Estimated by a model fitted to DFT

film of I4/mmm TaNi2 (001) on P4_2/mnm GeO2 (100) / estimated r2SCAN+rVV10 (remark: this method failed a lab check: work of separation) / interface separation energy: 1.6 J/m^2
P63/mmc AuSn(0001) on P4/nmm BiOF(001) / estimated r2SCAN+rVV10 (remark: this method failed a lab check: work of separation) / interface separation energy: 0.3 J/m^2
P4/nmm LaCuOSe(102) on Fm-3m SrF2(110) / estimated r2SCAN+rVV10 / interface separation energy: 0.7 J/m^2
film of P6_3/mmc Cd (10-11) on F-43m CdSe (100) / estimated r2SCAN+rVV10 (remark: this method failed a lab check: work of separation) / interface separation energy: 0.8 J/m^2
film of P4/mmm TiAl (001) on Im-3m Fe (110) / estimated r2SCAN+rVV10 / interface separation energy: 5.2 J/m^2
CuPd (110) deposited on B-terminated aluminium diboride-structured YB2 (0001) / estimated r2SCAN+rVV10 (remark: this method has passed no lab check, and failed one on pairs that react) / work of interfacial separation per unit area: 4.7 J/m^2
Zn (0001) deposited on lithiophosphate-structured Li3PO4 (010) / estimated r2SCAN+rVV10 (remark: this method failed a lab check: a work of adhesion's change between two substrates) / work of interfacial separation per unit area: 0.5 J/m^2
film of Pm-3n V3Sb (100) on P6_3/mmc LiNbO2 (0001) / estimated r2SCAN+rVV10 (remark: this method failed a lab check: work of separation) / interface separation energy: 1.2 J/m^2
film of P6/mmm SrPd5 (10-10) on Pnma SnSe (100) / estimated r2SCAN+rVV10 (remark: this method failed a lab check: work of separation) / interface separation energy: 1.9 J/m^2
film of Fm-3m KCl (110) on Immm Rb2PtS2 (011) / estimated r2SCAN+rVV10 / interface separation energy: 0.5 J/m^2
La(111) on LaInO3(001) (orthorhombic perovskite structure) / estimated r2SCAN+rVV10 (remark: this method failed a lab check: a work of adhesion's change between two substrates) / work of interfacial separation per unit area: 3 J/m^2
film of I4/mmm In (110) on P4/nmm BaZrN2 (001) / estimated r2SCAN+rVV10 (remark: this method failed a lab check: work of separation) / interface separation energy: 0.8 J/m^2
film of Fd-3m LiGa (111) on Fd-3m ZrW2 (110) / estimated r2SCAN+rVV10 / interface separation energy: 2.8 J/m^2
film of Fm-3m SnF3 (110) on F-43m CdS (110) / estimated r2SCAN+rVV10 / interface separation energy: 0.3 J/m^2
film of Cmcm HfSi2 (010) on P6_3/mcm Zr5Ge3 (10-10) / estimated r2SCAN+rVV10 / interface separation energy: 4.1 J/m^2
film of P2_1/c MoO2 (010) on Fm-3m HoS (100) / estimated r2SCAN+rVV10 / interface separation energy: 1.9 J/m^2